Al2SnTe4 (Cm, No. 8), at a temperature of 300 K / ML-DFT (r2SCAN) / percentage of lattice thermal conductivity from wave-like tunnelling: 8.3
AlZrTaO6 (P1, No. 1) / ML-r2SCAN + spin-orbit coupling / magnitude of the conduction-band spin splitting: 17.0 meV
Ir5AuGa4 (P4/mmm) / ML-DFT (r2SCAN) / root-mean-square Fermi velocity: 6.81 ×10⁵ m/s
Mg3Mn3O4(BO3)2 (P1, No. 1) / ML-r2SCAN+U / valence band DOS mass: 8.0 m₀